These calculated values have been blurred a little, so none is exact.

If approximate r²SCAN is used for C_Ge or C_Si at the Ge/Si0.25Ge0.75(001) heterointerface (0.79 × 10¹⁴ atoms per square centimeter) (remark: the alloy is an ordered stand-in), the resulting ΔE_seg (Si0.25Ge0.75 bulk → interface) is 0.0 eV.
Approximate HSE metastable (2-/3-) charge transition level above the VBM for a V_P center in GaP (remark: v_P(-3) can rearrange into a lower defect; v_P can rearrange into a lower defect; a lower state of v_P(-3) may be missing): about 2.3 eV.
In this work, the three-dimensional diffusion barrier (upper limit) for He migration by the interstitial mechanism in TiO2 (P42/mnm, rutile, charge 0) at the approximate r²SCAN level is 0.88 eV.
For Sn substituting for Ga or In at the In0.5Ga0.5As/InP(001) interface (1.43 × 10¹⁴ atoms per square centimeter), approximate r²SCAN gives the energy of partitioning from InP into In0.5Ga0.5As as -0.13 eV.
